These calculated values have been blurred a little, so none is exact.

The E(1+/0) - E_VBM for a C atom occupying an O lattice site adjacent to a Si atom occupying a Ga lattice site in beta-gallia, according to approximate hybrid DFT (HSE06), is about 3.0 eV.
The approximate hybrid DFT (HSE06) E(1+/0) - E_VBM for a Ge atom occupying a Si lattice site adjacent to F at an interstitial site in alpha-quartz silicon dioxide (remark: Ge_Si–F_i(+1) can rearrange into a lower defect; Ge_Si–F_i can rearrange into a lower defect) is 1.24 eV.
Q: What is the approximate DFT (r2SCAN) migration energy along [0 0 1] for migration of the Fe interstitial in zircon-type hafnium orthosilicate (charge state 0, unpaired electrons: 2)? A: 1.01 eV.
What does approximate r2SCAN with hybrid band edges give for the valence-edge offset (barrier for holes) of amorphous Mg2Nb2O7 on GaAs (remark: a learned potential made the glass; this method failed its lab check)? 3.26 eV.
When migration of the Cl interstitial in 3C-silicon carbide (charge state -1) (remark: At the lowest form or the saddle a carrier is only weakly bound, and spreads over much of the supercell) is treated with approximate hybrid DFT (HSE06), the ΔE_m for 3D migration is about 1.66 eV.
